P41212 Ti5Si4(001) on Fm-3m Cs2ZrCl6(100), fit 4 was studied in ML-r²SCAN+rVV10 with HSE06 band edges (remark: this method failed a lab check), where its Schottky barrier to the conduction band equals 0.63 eV.

Within ML-r²SCAN+rVV10, Mo₄Al₂O₉ (space group P3̄c1) (remark: without LO-TO splitting) is found to have a highest phonon wavenumber at q = 0 (without LO–TO splitting) of 719 cm^-1.